Approximate values from a learned model for materials that may not exist:

Compound & Method & Remark & Electron barrier height [eV] \\
\hline
Y3Ge5/GaP(001) interface & ML-r2SCAN with HSE06 band edges & this method failed a lab check & 0.92 \\
BaSi6/Si(111) interface & ML-r2SCAN with HSE06 band edges & this method failed a lab check & 0.66 \\
TaIr/BP(110) interface & ML-r2SCAN with HSE06 band edges & this method failed a lab check & 1.30 \\
Lu3Si5/Ga2AsP(001) interface & ML-r2SCAN with HSE06 band edges & this method failed a lab check & 0.76 \\